Output of a DFT surrogate:

monoclinic As8Fe7O32Tc (Pm, No. 6) by ML-r2SCAN+U shifted to the HSE06 gap => onset of direct absorption at 10 per μm 4.03 eV
monoclinic ordered Sr0.8Ca1.2ScAgS4 (C2/m, No. 12) by ML-r2SCAN shifted to the HSE06 gap => onset of direct absorption at 10 per μm 3.40 eV
monoclinic FOP (Cc, No. 9) by ML-r2SCAN+rVV10 shifted to the HSE06 gap => onset of direct absorption at 10 per μm 5.61 eV
monoclinic chromium iron lead iodide CrFe2PbI9 (C2/c, No. 15) by ML-r2SCAN+U+rVV10 shifted to the HSE06 gap => onset of direct absorption at 10 per μm 2.34 eV
hexagonal barium arsenide BaAs (P-62m, No. 189) by ML-r2SCAN+rVV10 shifted to the HSE06 gap => onset of direct absorption at 10 per μm 2.08 eV
LiSrGaN2 (C2/m) by ML-r2SCAN shifted to the HSE06 gap => onset of direct absorption at 10 per μm 3.88 eV
LiPtRhO4 (Imma) by ML-r2SCAN shifted to the HSE06 gap => onset of direct absorption at 10 per μm 3.46 eV
monoclinic I4MoO14V2 (C2/c, No. 15) by ML-r2SCAN shifted to the HSE06 gap => onset of direct absorption at 10 per μm 4.01 eV
cubic barium calcium gold phosphide BaCaAuP (F-43m, No. 216) by ML-r2SCAN+rVV10 shifted to the HSE06 gap => onset of direct absorption at 10 per μm 1.24 eV
monoclinic barium gold scandium selenide BaAuScSe3 (P21/m, No. 11) by ML-r2SCAN shifted to the HSE06 gap + spin-orbit coupling => onset of direct absorption at 10 per μm 2.38 eV
trigonal O4STi (P3, No. 143) by ML-r2SCAN+U shifted to the HSE06 gap => onset of direct absorption at 10 per μm 3.56 eV
triclinic As2Ge26H20O8 (P-1, No. 2) by ML-r2SCAN+rVV10 shifted to the HSE06 gap => onset of direct absorption at 10 per μm 2.47 eV
tetragonal CuMg30O39Si4V (I4/mmm, No. 139) by ML-r2SCAN+U shifted to the HSE06 gap => onset of direct absorption at 10 per μm 6.13 eV
Ba4CaTe5 (I4/mmm) by ML-r2SCAN shifted to the HSE06 gap + spin-orbit coupling => onset of direct absorption at 10 per μm 2.96 eV
rhombohedral scandium hafnium vanadium sulfide Sc2HfVS6 (R3, No. 146) by ML-r2SCAN+U shifted to the HSE06 gap => onset of direct absorption at 10 per μm 2.18 eV
monoclinic cesium francium bromide Cs3FrBr4 (C2/m, No. 12) by ML-r2SCAN+rVV10 shifted to the HSE06 gap => onset of direct absorption at 10 per μm 6.07 eV